Machine-learning estimates for real and hypothetical materials

We ran ML-r²SCAN+U on MgVSbO6 [No. 163] and found that its predicted electronic band gap is 1.94 eV. We ran ML-r²SCAN+rVV10 with HSE06 band edges on the CaF2(110)/Ca3BiN(110) heterojunction and found that its valence band offset (film relative to the substrate) is -7.20 eV. We ran ML-r²SCAN+rVV10 with HSE06 band edges on the Ag(111)/berlinite-structured GaPO4(01−12) interface and found that its Schottky barrier height for electrons is 2.51 eV. When NiGe4 [No. 139] is calculated with ML-r²SCAN, quasi-harmonic to first order, the average linear CTE at 300 K (r2SCAN) is 15.9 10⁻⁶/K. We ran ML-r2SCAN meta-GGA on Ca3Zr4Zn20Cu4Pd6 [No. 160] and found that its predicted electronic band gap is 0.00 eV. When a PdCr electrode on a-Al2O3 is calculated with ML-r2SCAN meta-GGA (remark: a learned potential made the glass), the work per unit area to separate the interface without relaxation is 1.39 J/m². When a crystalline Sr3VC4 electrode on a-Al2O3 is calculated with ML-r2SCAN meta-GGA (remark: a learned potential made the glass; this method failed a lab check), the effective work function (EWF) is 3.29 eV. When CaV4Cu4O18 [No. 125] is calculated with ML-HSE06 hybrid DFT, the predicted electronic band gap is 1.51 eV.